GeGa2 (space group #191), (21-31) facet; ML-r2SCAN; surface formation energy: 0.40 J m-2
Ca2Pd4Zn3Al (space group #115); ML-r2SCAN; plasma energy ħω_p: 4.86 eV
Mg2CdS3 (space group #36); ML-r2SCAN+rVV10; average linear thermal expansion coefficient at room temperature: 4.4 ×10⁻⁶ K⁻¹
amorphous SiO2/HfO2 with an oxide layer of 75% Nb and 25% Hg; ML-r2SCAN (remark: a learned potential made the glass; this method failed a lab check; the HfO2 is largely crystalline); threshold voltage shift ΔV_th: -0.482 V
MgV2O6 (space group C2/m); ML-r2SCAN; electron band mass: 4.1 m₀
Ni0.76Si0.24 metallic glass; ML-r2SCAN (remark: a learned potential made the glass); per-atom formation energy: -0.30 eV/atom
Ra5Hg3Sb (space group Cmmm); ML-r2SCAN+rVV10; formation energy per atom: -0.61 eV/atom
tetragonal BaHfN2(001)/orthorhombic Si2N2O(010) junction; ML-r2SCAN+rVV10 (remark: this method failed a lab check); work of separation W_sep: 2.08 J m-2
CaZr(BO3)2 (space group #148); ML-HSE06; estimated E_gap: 6.38 eV
SrBi5O9 (space group #1), migration of the strontium interstitial, ion charge: 2, path: the easiest; ML-HSE06 on a learned potential's paths; migration barrier E_m: 0.85 eV
Cs2CrCl4 (space group #64); ML-r2SCAN+rVV10 and HSE06; high-frequency dielectric constant ε_∞: 2.90
a-Ta0.74La0.26O2.24; ML-r2SCAN+rVV10 (remark: a learned potential made the glass); mass density (ρ): 7.42 g cm⁻³